formula; symmetry; functional; result
Na2ScSe4Tl; No. 82; ML-r²SCAN+rVV10; me* 0.66 m_e
SrHf4O8; R-3m; ML-HSE06, on the structure from r²SCAN+U; HSE06 electronic dielectric constant 4.30